Q: What does ML-r2SCAN meta-GGA give for tetragonal RhGe4 (P4/mmm, No. 123)?
A: The interband imaginary permittivity ε″ at 0.75 eV is 47.

Task: estimate the ML-r²SCAN with HSE06 band edges result for a F_O center in orthorhombic silver aluminium oxide (remark: further charges may be stable).
Answer: donor level (+1/0) below Ec 0.1 eV

Task: estimate the ML-r²SCAN+rVV10 shifted to the HSE06 gap result for monoclinic Tl2GeCl8 (C2/m, No. 12).
Answer: static electronic birefringence 0.19

Q: What does ML-r2SCAN meta-GGA give for orthorhombic TlLaO3 (Pnma, No. 62)?
A: The electron polaron effective mass is 0.6 m_e.